Estimates, from a fitted model

# ML-estimated phononic thermal conductivity [W/m·K]; ML-estimated room-temperature thermal conductivity [W/(m K)]
Nb5AlSb2 is 7.5 13
CoZrN is 22.7 12
Cu2Ga0.14Ge0.86Se3 is 2.04 1.6
Cu0.99InHg0.01Se2 is 3.73 4.3
LuNi0.9Co0.1Sb is 4.02 3.0
Bi6Al2Eu5 is 1.06 1.1
Ag2BaTe2 is 0.498 0.46
In3Os is 2.37 3.4